Surrogate-model predictions

estimated r2SCAN+rVV10 predicts that Fd-3m ScNi2(100)/Pnma TiB(001) has an ideal work of separation (W_sep) of 4.01 J m-2.
estimated r2SCAN+rVV10 predicts that P4/mmm NbIr(110)/I-4 ZnIn2Se4(001) (remark: this method failed a lab check: work of separation) has an ideal work of separation (W_sep) of 2.68 J m-2.
estimated r2SCAN+rVV10 gives Fd-3m LaMg2(110)/P63/mmc Ti(10-11) an ideal work of separation (W_sep) of 2.5 J m-2.
estimated r2SCAN+rVV10 gives P42/mnm TaO2(100) on Fddd TiGe2(111) an ideal work of separation (W_sep) of 1.23 J m-2.
estimated r2SCAN+rVV10 predicts that P3221 CaIr2P2(10-10)/I41/a HfGeO4(001) has an ideal work of separation (W_sep) of 1.46 J m-2.
estimated r2SCAN+rVV10 predicts that P63/m Nb3S4(10-10)/P-31m Ta2N(0001) has an ideal work of separation (W_sep) of 2.84 J m-2.
estimated r2SCAN+rVV10 gives Im-3m Mo(110)/P4/nmm BaZrN2(001) (remark: this method failed a lab check: work of separation) an ideal work of separation (W_sep) of 0.94 J m-2.
estimated r2SCAN+rVV10 gives P6222 NbGe2(0001)/Fm-3m TiC(100) an ideal work of separation (W_sep) of 2.3 J m-2.
estimated r2SCAN+rVV10 gives P63/mmc Ti2AlC(0001)/P63/mmc Be(10-11) an ideal work of separation (W_sep) of 4.18 J m-2.
estimated r2SCAN+rVV10 predicts that P63/mmc RhTe(10-10) on P63/mmc MoSe2(0001) (remark: this method failed a lab check: work of separation) has an ideal work of separation (W_sep) of 0.31 J m-2.
estimated r2SCAN+rVV10 gives P4/mmm NbRu(110) on I4/mmm TiAl3(101) an ideal work of separation (W_sep) of 4.13 J m-2.
estimated r2SCAN+rVV10 predicts that Fm-3m LaSb(100)/Im-3m Fe(100) has an ideal work of separation (W_sep) of 1.85 J m-2.